Estimates from a network trained on simulations for possibly hypothetical materials:

Calculations on the I-42m Zr$_{3}$GeO$_{8}$(001)/I4/mmm Ba$_{4}$Sb$_{2}$O(001) interface with ML-r2SCAN+rVV10 (remark: this method failed a lab check) yield an ideal work of separation (W$_{sep}$) of 0.9 J/m2. With ML-r2SCAN, we obtain for glassy Si–La–Sr–O–N (24.1 at.% Si, 13.4 at.% La, 2 at.% Sr, 40.5 at.% O and 19.9 at.% N) (remark: a learned potential made the glass) a formation energy E$_{f}$ of -2.6 eV atom⁻¹. Calculations on the β-(Al$_{x}$Ga$_{1-x}$)$_{2}$O$_{3}$ (x = 0.75)/β-Al$_{1.25}$In$_{0.25}$Ga$_{0.5}$O$_{3}$ interface, (001) orientation, at the in-plane lattice constant of β-Ga$_{2}$O$_{3}$ with an ML model of a dielectric-dependent hybrid with spin–orbit coupling (remark: this method failed a lab check) yield a barrier height for holes going from the first layer to the second layer of -0.1 eV. With ML-r2SCAN, we obtain for the (11-1) surface of La8Sc7VAu24 (P-1) a surface energy per unit area of 1.1 J/m2. With ML-r2SCAN on a learned potential's paths, we obtain for Ba interstitial migration in Be$_{2}$BaSb$_{2}$ (P-3m1, trigonal) (ion charge: 3, path: the easiest) an E$_{m}$ of 0.8 eV. With ML-r2SCAN, we obtain for Ag$_{3}$Pt in contact with a-SiO$_{2}$ (remark: a learned potential made the glass; this method failed a lab check) a Φ$_{m}$,eff of 4.0 eV. With ML-r2SCAN, we obtain for glassy Al–Y–La–O (29.2 at.% Al, 7.2 at.% Y, 3.6 at.% La and 60 at.% O) (remark: a learned potential made the glass) a predicted bandgap energy with band tails included of 4.2 eV. With ML-r2SCAN+rVV10, we obtain for MoGe$_{3}$P$_{5}$ (0 0 1) (P4/nmm, tetragonal) an E$_{vac}$ − E$_{F}$ of 5.2 eV. With ML-r2SCAN, we obtain for IrCu5 (C2/m) an elastic shear modulus of 62 GPa. Calculations on I4/mmm In(101) on I4/mmm Li2CN2(101) with ML-r2SCAN+rVV10 with HSE06 band edges (remark: this method failed a lab check) yield a barrier height Φ$_{Bn}$ of 2.6 eV. With ML-r2SCAN, we obtain for a Rh$_{3}$Se$_{8}$ contact on GaSb(110) an energy per unit interface area of 0.3 J/m2. Calculations on the PbTiO$_{3}$/PbHf$_{x}$Ge$_{1-x}$O$_{3}$ (x = 0.5) interface, (001) orientation, at the in-plane lattice constant of KTaO$_{3}$ with an ML model of a dielectric-dependent hybrid with spin–orbit coupling (remark: this method failed a lab check) yield a barrier height for electrons going from the first layer to the second layer of 0.5 eV.